Estimated by a model fitted to DFT

Q: What does estimated r²SCAN+rVV10 give for Fm-3m VH2(110) on I-42m Cu2HgSiTe4(110) (remark: this method failed a lab check: work of separation)?
A: The W_sep is 0.92 J m-2.

Task: estimate the estimated r²SCAN+rVV10 result for hexagonal Ta4AlC3(0001)/tetragonal V3B2(110).
Answer: W_sep 5.81 J m-2

Q: What does estimated r²SCAN+rVV10 give for trigonal Ti2O(0001)/antiperovskite Ti3AlN(111)?
A: The W_sep is 5.21 J m-2.

Task: estimate the estimated r²SCAN+rVV10 result for cubic Laves phase PrPt2(111)/cubic CdTe(111)A (remark: this method failed a lab check: work of separation).
Answer: W_sep 1.74 J m-2

Q: What does estimated r²SCAN+rVV10 give for Ru(0001)/AlF3(10−10) (remark: this method failed a lab check: a work of adhesion's change between two substrates)?
A: The W_sep is 0.59 J m-2.

Task: estimate the estimated r²SCAN+rVV10 result for fcc Cu(100)/scheelite-type HfGeO4(001) (remark: this method failed a lab check: work of separation).
Answer: W_sep 0.89 J m-2

Task: estimate the estimated r²SCAN+rVV10 result for WC-type MoP(10-10)/CsCl-type LiTl(100).
Answer: W_sep 1.97 J m-2

Task: estimate the estimated r²SCAN+rVV10 result for P63/mmc Ho(10-10) on Pnma PtGe(101).
Answer: W_sep 3.74 J m-2

Q: What does estimated r²SCAN+rVV10 give for R32 Ni3S2(10-11) on I41/a BaMoO4(001) (remark: this method failed a lab check: work of separation)?
A: The W_sep is 0.84 J m-2.

Task: estimate the estimated r²SCAN+rVV10 result for Fm-3m Ni(111) on P6422 TaSi2(0001).
Answer: W_sep 4.65 J m-2

Task: estimate the estimated r²SCAN+rVV10 result for CrB-type TaB(010)/tetragonal Mo5Si3(100).
Answer: W_sep 5.23 J m-2

Q: What does estimated r²SCAN+rVV10 give for hexagonal ZrB2(10-11)/zinc-blende AlSb(110) (remark: this method failed a lab check: work of separation)?
A: The W_sep is 1.75 J m-2.

Q: What does estimated r²SCAN+rVV10 give for tetragonal ZrO2(100)/tetragonal AlInAs2(100) [zincblende (110)]?
A: The W_sep is 1 J m-2.

Q: What does estimated r²SCAN+rVV10 give for cubic TaN(100)/MoSi2-type TaNi2(001)?
A: The W_sep is 3.72 J m-2.

Task: estimate the estimated r²SCAN+rVV10 result for hexagonal Mg(10-10)/orthorhombic HfSi(110).
Answer: W_sep 1.79 J m-2

Task: estimate the estimated r²SCAN+rVV10 result for trigonal ZrTe2(0001)/body-centered tetragonal In(001).
Answer: W_sep 0.5 J m-2

Task: estimate the estimated r²SCAN+rVV10 result for MoSi2-type TaNi2(001)/tetragonal Sr4P2O(110) (remark: this method failed a lab check: work of separation).
Answer: W_sep 1.46 J m-2

Task: estimate the estimated r²SCAN+rVV10 result for Fm-3m Ac(110) on Fm-3m Ca(100).
Answer: W_sep 1.17 J m-2

Q: What does estimated r²SCAN+rVV10 give for P4/mmm MnPt(110) on I-42d AgAlS2(101) (remark: this method failed a lab check: work of separation)?
A: The W_sep is 1.6 J m-2.

Task: estimate the estimated r²SCAN+rVV10 result for antifluorite Rh2P(100)/cubic ScPtSb(100) (remark: this method failed a lab check: work of separation).
Answer: W_sep 3.22 J m-2

Task: estimate the estimated r²SCAN+rVV10 result for chalcopyrite CuBS2(101)/cubic RbBr(110).
Answer: W_sep 0.47 J m-2

Q: What does estimated r²SCAN+rVV10 give for Pnnm CuSe2(010) on P63/mmc K3As(10-10) (remark: this method failed a lab check: work of separation)?
A: The W_sep is 0.64 J m-2.

Task: estimate the estimated r²SCAN+rVV10 result for body-centered tetragonal In(101)/orthorhombic Ba2ZnBi2(110) (remark: this method failed a lab check: work of separation).
Answer: W_sep 0.81 J m-2

Task: estimate the estimated r²SCAN+rVV10 result for tetragonal V8N(100)/tetragonal TaO2(100).
Answer: W_sep 3.23 J m-2